Surrogate-model predictions

| Compound | Symmetry | System | Method | Result |
|---|---|---|---|---|
| baddeleyite-type HfO2 | - | nearest-neighbor pair of a vacant hafnium site and substitutional nitrogen on the oxygen sublattice | estimated HSE06 | binding energy of the +4 complex 4.93 eV |
| α-quartz SiO2 | P3221 | interstitial K next to interstitial K | surrogate HSE06 | energy lowering upon pairing, K_i(-1) + K_i(+1) → K_i–K_i(0) 2.11 eV |
| α-Al2O3 | - | Sc on Al's site next to Sn on Al's site | estimated HSE06 | pair binding energy at total charge -3 0.64 eV |